Estimates, from a fitted model

Each compound, then its ML-estimated fundamental band gap [electronvolts]
NaFe(WS4)2 = 1.42
tetragonal Te<sub>2</sub>Ga<sub>0.29</sub>Al<sub>0.71</sub>Cu [I-42d, No. 122] = 1.69
orthorhombic Nd<sub>4</sub>Se<sub>3</sub>O<sub>3.76</sub>S<sub>0.24</sub> [Amm2, No. 38] = 1.89
Cs<sub>2</sub>Cd<sub>0.26</sub>Hg<sub>5.74</sub>S<sub>7</sub> = 1.65
triclinic Tl<sub>4</sub>Nb<sub>2</sub>Te<sub>11</sub> [P-1, No. 2] = 0.59
Ga<sub>4</sub>S<sub>5</sub> = 2.76
Cd<sub>2</sub>Al<sub>2</sub>Te<sub>3</sub>S<sub>2</sub> = 2.34
Ba0.999Er0.001ICl [Pnma] = 5.94
KCs<sub>2</sub>InF<sub>6</sub> = 7.57
LiNb<sub>0.63</sub>Ta<sub>0.37</sub>O<sub>3</sub> = 3.95
Ba2SmTaTe6 = 0.42
Ge0.8Si0.2S2 = 3.37
AgZnPSe<sub>4</sub> = 2.13
hexagonal PPbS<sub>2</sub> [P6<sub>3</sub>/mmc, No. 194] = 2.02
Cd<sub>2</sub>BiSBr<sub>5</sub> = 2.62
Ba<sub>3</sub>P<sub>2</sub>H<sub>4</sub>O<sub>10</sub> = 6.75
Fe1.88In0.12O3 = 2.17
Ca<sub>0.75</sub>Ba<sub>0.25</sub>Al<sub>2</sub>Se<sub>4</sub> = 3.72
orthorhombic SrAg<sub>2</sub>SnSe<sub>4</sub> [I222, No. 23] = 1.26
Pt<sub>0.97</sub>S<sub>1.94</sub>O<sub>0.06</sub> = 0.93
S0.95Se0.05O3 = 5.98
Be<sub>0.43</sub>Zn<sub>0.57</sub>Se = 3.67
Li2EuGe0.3Sn0.7S4 = 2.29
K<sub>6</sub>Ta<sub>1.6</sub>Nb<sub>2.4</sub>S<sub>25</sub> = 1.97